Machine-learning estimates, not calculations

orthorhombic Si2N2O, Ca on Si's site next to Ga on Si's site by estimated HSE06 (remark: shallow levels aren't counted) => ε(-2/-3) − E_V 3.34 eV
Hf0.5Zr0.5O2 in hafnia's polar orthorhombic form, with Hf and Zr in alternate (001) planes, one Ca atom in place of a host Hf atom next to the La-on-Zr substitution by ML-estimated HSE06 (remark: shallow levels aren't counted) => transition level for -1/-3 relative to the VBM 1.45 eV
2H-WS2, one Fe atom in place of a host W atom directly beside the C_S substitutional defect by estimated HSE06 (remark: shallow levels aren't counted) => transition level for -1/-2 relative to the VBM 1.36 eV
α-quartz SiO2 in P3221, Si vacancy adjacent to interstitial K by surrogate HSE06 (remark: shallow levels aren't counted) => 0/-1 level relative to the VBM 3.03 eV
corundum (Al2O3), Ga substituting for Al immediately neighbouring Fe on the Al sublattice by surrogate HSE06 (remark: shallow levels aren't counted) => transition level above valence band (-1/-2) 7.46 eV
bixbyite Y2O3, interstitial Cu atom with Sc substituting for Y as its nearest neighbour by ML-estimated HSE06 (remark: shallow levels aren't counted) => thermodynamic +2/+1 level above the valence band 2.22 eV
4H-SiC, extra, interstitial fluorine atom beside an extra, interstitial cobalt atom by ML-HSE06 (remark: shallow levels aren't counted) => ε(+1/0) referenced to the valence band edge 1.2 eV
C-type Sc2O3, single Sn atom replacing Sc and one Co atom in an interstitial position side by side by ML-estimated HSE06 (remark: shallow levels aren't counted) => transition level above valence band (0/-1) 4.99 eV
wurtzite GaN in P63mc, C on N's site next to interstitial vanadium (V, which isn't a vacancy) by ML-predicted HSE (remark: shallow levels aren't counted) => transition level above valence band (+2/+1) 1.97 eV
ceria (CeO2), complex formed by a substitutional Te impurity at the O site and vanadium at an interstitial site by ML-estimated HSE06 (remark: shallow levels aren't counted) => (4+/3+) CTL above the VBM 1.18 eV
bulk 2H-WSe2, Nb on W's site next to Nb on W's site by ML-predicted HSE06 (remark: shallow levels aren't counted) => energy of the -1/-2 transition above the valence band top 0.39 eV
crystalline InGaZnO4, with Ga and Zn ordered in rows, extra, interstitial Ga atom paired with an In interstitial by estimated HSE06 (remark: shallow levels aren't counted) => E(+2/+1) − E_VBM 2.76 eV